Values estimated by a neural network for materials that may not exist (not simulated directly).

We ran ML-r2SCAN on monoclinic Cu2F5Li in C2/c and found that its hole effective mass is 13.2 m₀.

When the Cd(10-10)/ML ZrSe2 junction is calculated with ML-r2SCAN+rVV10, the work of separation without relaxation is 0.50 J/m^2.

When a (112)-oriented surface of tetragonal In5SnSr2 in I4mm is calculated with ML-r2SCAN, the E_vac − E_F is 3.56 eV.

We ran ML-r2SCAN on monoclinic Ca5Cs2GeH8N8 in C2/c and found that its hole effective mass is 5.8 m₀.

When rhombohedral B2GeO6Sr in R-3 is calculated with ML-r2SCANh, the static ε_r is 8.8.

We ran ML-r2SCAN+rVV10 on ErZnSbO in P4/nmm and found that its isotropic average of the lattice thermal conductivity tensor at 300 K without isotopic disorder (phonon Boltzmann equation, r2SCAN meta-GGA) is 2.91 W/m-K.

We ran ML-r2SCAN+rVV10 on CdSiS3 in P21/m (at 300 K) and found that its k_L (no isotope scattering) is 2.14 W/m-K.

When monoclinic Ca5N6Si2 in C2/c is calculated with ML-r2SCAN, the modulus of elasticity in shear is 53 GPa.

When the Hf3Tl/Al2O3 interface, interfacial oxygen 2 nm⁻² is calculated with ML-r2SCAN (remark: a learned potential made the glass), the ideal work of separation with unrelaxed surfaces is 2.60 J/m^2.

We ran ML-r2SCAN+rVV10 on CoAl(110) in contact with ZrN(001) (remark: this method failed a lab check) and found that its ideal work of separation (W_sep) is 2.66 J/m^2.

We ran ML-r2SCAN on orthorhombic La3P4Pd4 in Pmmm and found that its modulus of elasticity in shear is 52 GPa.

When rhombohedral Pt3V2 in R-3 is calculated with ML-r2SCAN, the estimated bandgap energy is 0.00 eV.

When monoclinic GaIn2Mg6 in C2/m is calculated with ML-r2SCAN, the estimated bandgap energy is 0.00 eV.

We ran ML-r2SCAN on YTa3Mn7Sn in Pbcm and found that its average linear thermal expansion coefficient at 300 K is 10.8 ×10⁻⁶ K⁻¹.

When amorphous Ta0.52Nb0.48Ox is calculated with ML-r2SCAN+rVV10 (remark: a learned potential made the glass), the density is 5.78 g/cc.

We ran ML-r2SCAN on hexagonal Ca3Pd3Rh7Sn12 in P63/m and found that its bulk modulus K is 109 GPa.